Task: estimate the ML-DFT-r2SCAN result for Y4Rh4Ge3 [C2/c].
Answer: plasma frequency 2.1 eV

Q: What does ML-DFT-r2SCAN give for Y4ScRh5 [P4/mmm]?
A: The resistivity at 300 K is 8 μΩ cm.

Task: estimate the ML-DFT-HSE06 result for Vac_Lu in SrLuCuS3 [Cmcm] (remark: further charges may be stable).
Answer: transition level above valence band (0/-1) 0.3 eV

Q: What does ML-r2SCAN+D3 give for Te93Ge7 glass (remark: a learned potential made the glass)?
A: The estimated gap without tail states is 0.9 eV.

Task: estimate the ML-r2SCAN+rVV10 result for Hf0.55Sc0.45O1.16N0.41 glass (remark: a learned potential made the glass).
Answer: Young's modulus 152 GPa

Task: estimate the ML-r2SCAN+rVV10 result for C6H4N8O3 [C2/c].
Answer: mean electron effective mass 9 electron masses

Task: estimate the ML-r2SCAN+rVV10 result for a dilute Sr solute in Sb [R-3m].
Answer: heat of solution from its element -1.2 eV

Q: What does ML-DFT-r2SCAN give for LiAuCl4 [C2221]?
A: The electronic permittivity is 3.7.

Q: What does ML-DFT-r2SCAN give for SnSi2N4 [Fd-3m]?
A: The bulk modulus is 258 GPa.

Q: What does ML-DFT-r2SCAN give for ZrO2-SiO2-Y2O3 glass (molar ratio 60.4:35.4:4.2) (remark: a learned potential made the glass)?
A: The static dielectric constant is 15.

Task: estimate the ML-r2SCAN+rVV10 with HSE06 band edges result for I-42d AgInS2(110) on P63/mmc MgMoN2(0001).
Answer: valence offset (film less substrate) -1.5 eV

Q: What does ML-DFT-r2SCAN give for ZrTi2O [Fm-3m]?
A: The bulk modulus is 154 GPa.

Q: What does ML-PBEsol + SOC give for TiIrIn5 [P4/mmm]?
A: The resistivity at 300 K is 32 μΩ cm.

Q: What does ML-r2SCAN+rVV10 give for Te56Ge31As13 glass (remark: a learned potential made the glass)?
A: The formation energy is 0.1 eV/atom.

Task: estimate the ML-r2SCAN+U result for the (-112) surface of Ti5Al3Co4O17 [P-1].
Answer: surface energy 1.3 J/m²

Q: What does ML-r2SCAN+U give for CaNi2NbO6 [R3]?
A: The estimated band gap is 0.2 eV.

Q: What does ML-r2SCAN+rVV10 with HSE06 band edges give for P6/mmm Li3N(10-10) on P-43m Cu3TaTe4(100)?
A: The valence offset (film less substrate) is 0.8 eV.

Q: What does ML-DFT-r2SCAN give for a (0001)-oriented ScCo(CN)6 surface [P63/mmc] (from the bulk band edges)?
A: The ionization potential is 8.1 eV.

Task: estimate the ML-DFT-r2SCAN result for Sc4AuTi3 [P4/mmm].
Answer: shear modulus 38 GPa

Task: estimate the ML-DFT-r2SCAN result for Ti9In4C6 [P2/m].
Answer: resistivity at 300 K 26 μΩ cm

Q: What does ML-DFT-HSE06 give for Sc_Ca in CaYAgTe3 [Cmcm] (remark: further charges may be stable)?
A: The transition level above valence band (0/-1) is 1.4 eV.

Q: What does ML-DFT-r2SCAN give for a (201)-oriented LiScGa6 surface [P4/mmm]?
A: The work function is 4.1 eV.

Task: estimate the ML-DFT-r2SCAN result for the c-BN(110)/ScNi2 interface.
Answer: interface energy 3.1 J/m²

Q: What does ML-DFT-r2SCAN give for the (100) surface of HfPd6Sn [P4/mmm]?
A: The surface energy is 1.7 J/m².